Estimates from a network trained on simulations for possibly hypothetical materials (not simulated directly)

| crystal | symmetry | functional | 589 nm birefringence |
|---|---|---|---|
| Y2MgHfTe6 | Pm | ML-r2SCAN shifted to the HSE06 gap with spin–orbit coupling | 0.5 |
| Cs2NaFe3F12 | R-3m | ML-r2SCAN+U shifted to the HSE06 gap | 0.03 |
| MgGa2SiO6 | Immm | ML-r2SCAN shifted to the HSE06 gap | 0.03 |
| Cd2AmSbO6 | R-3 | ML-r2SCAN shifted to the HSE06 gap | 0.04 |
| Rb2CaZrS4 | P2/m | ML-r2SCAN+rVV10 shifted to the HSE06 gap | 0.3 |
| Ba2AmSbO6 | R-3 | ML-r2SCAN shifted to the HSE06 gap | 0.03 |
| TlCaInCl6 | P312 | ML-r2SCAN+U+rVV10 shifted to the HSE06 gap | 0.010 |
| Ni2OF3 | Imma | ML-r2SCAN+U shifted to the HSE06 gap | 0.5 |
| KHo(CO3)2 | C2/c | ML-r2SCAN shifted to the HSE06 gap | 0.13 |
| NbO(PO4) (niobium oxide phosphate) | P212121 | ML-r2SCAN shifted to the HSE06 gap | 0.07 |
| LiBa3Mg5P5S | P3m1 | an ML model of an independent-particle absorption spectrum (r2SCAN, shifted to G0W0's gap) | 0.08 |
| Ca2TaF8 | C2/m | ML-r2SCAN+U shifted to the HSE06 gap | 0.04 |